Machine-learning estimates, not calculations

Compound; Space group; System; Functional; Result
diamond cubic Si; Fd-3m; B on Si's site next to Pd on Si's site; estimated hybrid DFT (HSE06); complex binding energy for (B(Si)-Pd(Si))• from B(Si)′ + Pd(Si)•• (> 0 is attractive) 0.71 eV
tetragonal rutile SnO₂; -; substitutional sodium on the tin site neighboring substitutional scandium on the tin site; estimated hybrid DFT (HSE06); complex binding energy for (Na(Sn)-Sc(Sn))• from Na(Sn)• + Sc(Sn)× (> 0 is attractive) 1.48 eV
monoclinic HfO2; P21/c; Ag on Hf's site next to interstitial F; ML-predicted hybrid DFT (HSE06); complex binding energy for (Ag(Hf)-Fᵢ)′′′′ from Ag(Hf)′′′ + Fᵢ′ (> 0 is attractive) -0.09 eV
ZnO; P6₃mc; nitrogen interstitial migration, wurtzite, 1- charge state; ML-predicted DFT (r2SCAN); migration barrier 1.56 eV